Surrogate-model predictions

alpha-quartz SiO2 (P3221), Cd on Si's site next to S on O's site by ML-DFT-HSE06 -> binding energy (positive if they attract) (Cd_Si(0) + S_O(0) → Cd_Si–S_O(0)) 3.96 eV
diamond cubic silicon (Fd-3m, #227), complex formed by a substitutional Pt atom and Cu at an interstitial site by ML-DFT-HSE06 -> binding energy (positive if they attract) (Pt_Si(-1) + Cu_i(+1) → Pt_Si–Cu_i(0)) 0.85 eV
monoclinic ZrO2 (P21/c), Sc on Zr's site next to a vacancy of Zr by surrogate DFT-HSE06 -> binding energy (positive if they attract) (Sc_Zr(-1) + v_Zr(-2) → Sc_Zr–v_Zr(-3)) -0.06 eV
monoclinic gallia, complex formed by H at an interstitial site and K at an interstitial site by ML-DFT-HSE06 -> binding energy (positive if they attract) (H_i(+1) + K_i(+1) + 2 e⁻ → H_i–K_i(0)) -0.05 eV
wurtzite AlN (P63mc), interstitial Co next to interstitial H by surrogate DFT-HSE06 -> binding energy (positive if they attract) (Fermi level at mid-gap) 0.2 eV
HZO (Pc, #7), complex formed by a Ca dopant on a Hf site and an Y dopant on a Hf site, an ordered alloy by ML-estimated DFT-HSE06 -> binding energy (positive if they attract) (Ca_Hf(0) + Y_Hf(-1) → Ca_Hf–Y_Hf(-1)) 0.3 eV
tetragonal strontium titanium oxide (I4/mcm, #140), complex formed by a La dopant on a Sr site and Cl at an interstitial site by surrogate DFT-HSE06 -> binding energy (positive if they attract) (La_Sr(+1) + Cl_i(-1) → La_Sr–Cl_i(0)) 0.05 eV
zincite (zinc(II) oxide), complex formed by an Ag dopant on a Zn site and a Sc dopant on a Zn site by ML-predicted DFT-HSE06 -> binding energy (positive if they attract) (Ag_Zn(-1) + Sc_Zn(+1) → Ag_Zn–Sc_Zn(0)) 0.58 eV
sinoite (disilicon dinitride oxide), complex formed by a Hf dopant on a Si site and a W dopant on a Si site by estimated DFT-HSE06 -> binding energy (positive if they attract) (Fermi level at the conduction band's bottom) -0.63 eV
4H-SiC (P63mc), I on Si's site next to interstitial Co by ML-predicted DFT-HSE06 -> binding energy (positive if they attract) (I_Si(0) + Co_i(0) → I_Si–Co_i(0)) 1.45 eV
IGZO (P2/m, #10), complex formed by a Sn dopant on a Zn site and the Ga self-interstitial, an ordered alloy by ML-predicted DFT-HSE06 -> binding energy (positive if they attract) (Sn_Zn(+1) + Ga_i(+1) + 2 e⁻ → Sn_Zn–Ga_i(0)) 0.2 eV
monoclinic hafnium dioxide, complex formed by a Fe dopant on a Hf site and a Mg dopant on a Hf site by surrogate DFT-HSE06 -> binding energy (positive if they attract) (Fermi level at the host's own trapped hole's level) -0.01 eV
diamond (carbon), complex formed by a substitutional F atom and H at an interstitial site by ML-predicted DFT-HSE06 -> binding energy (positive if they attract) (F_C(+1) + H_i(+1) → F_C–H_i(+2)) 3.23 eV
rutile GeO2 (P42/mnm), Cl on O's site next to Y on Ge's site by surrogate DFT-HSE06 -> binding energy (positive if they attract) (Cl_O(+1) + Y_Ge(-1) → Cl_O–Y_Ge(0)) 0.64 eV
2H-molybdenum(IV) sulfide, complex formed by an As dopant on a S site and a Na dopant on a Mo site by ML-estimated DFT-HSE06 -> binding energy (positive if they attract) (As_S(-1) + Na_Mo(-1) → As_S–Na_Mo(-2)) 0.4 eV
zinc-blende GaAs (F-43m), Li on Ga's site next to Si on As's site by surrogate DFT-HSE06 -> binding energy (positive if they attract) (Li_Ga(0) + Si_As(-1) → Li_Ga–Si_As(-1)) 0.52 eV